# Estimates from a network trained on simulations for real and hypothetical materials (not simulated directly)

ML-r2SCAN predicts that Ru2Ga2Ge (I4mm) has an estimated energy gap of 0.00 eV.
ML-r2SCAN gives SbTi5V (P4/mmm) an estimated energy gap of 0.00 eV.